Crystal & Space group & Method & C11 [GPa] \\
\hline
Ti$_3$NbIr$_{10}$Rh$_8$ & P$\bar{1}$ & ML-DFT-r2SCAN & 520 \\
SiRhP$_2$ & P4/mmm & ML-DFT-r2SCAN & 235 \\
ZrFe$_6$Ni$_6$ & P6/mmm & ML-DFT-r2SCAN & 300 \\
Zr$_4$NbIn$_3$ & I4/mmm & ML-DFT-r2SCAN & 186 \\